Machine-learning estimates, not calculations

[estimated HSE] bixbyite In₂O₃, Hf(In)-I(O) pair: binding energy (isolated defects minus complex) for EF at midgap = -0.46 eV
[ML-predicted r²SCAN] tetragonal ZrO₂ (P4₂/nmc), migration of the N interstitial, q=-1: migration barrier = 1.11 eV
[ML-estimated HSE] monoclinic HfO₂, C(O)-K(Hf) pair (remark: shallow levels aren't counted): E(3-/5-) - E_VBM = 4.54 eV
[ML-estimated HSE] SiC (F-43m), Nb migration by the vacancy mechanism, 3C, on C's site, paired with a vacancy of C, charge +2: migration barrier = 5.19 eV
[ML-predicted HSE] diamond cubic Si (Fd3̄m), Au(Si)-Niᵢ pair: binding energy (isolated defects minus complex) for Au(Si)[0] + Niᵢ[0] → (Au(Si)-Niᵢ)[0] = 0.64 eV
[surrogate HSE] HfZrO4 (Pc), La on Zr's site next to a vacancy of Zr, an ordered alloy: binding energy (isolated defects minus complex) for Fermi level at the host's own trapped hole's level = 1.32 eV
[surrogate HSE] α-Al₂O₃, S(O)-W(Al) pair (remark: shallow levels aren't counted): E(2+/1+) - E_VBM = 3.44 eV
[ML-estimated HSE] zincblende ZnS (F4̄3m), F(S)-Naᵢ pair (remark: shallow levels aren't counted): E(2+/0) - E_VBM = 2.1 eV
[surrogate HSE] wurtzite GaN (P63mc), La on Ga's site next to Mn on Ga's site: binding energy (isolated defects minus complex) for La(Ga)[0] + Mn(Ga)[1-] → (La(Ga)-Mn(Ga))[1-] = 0.14 eV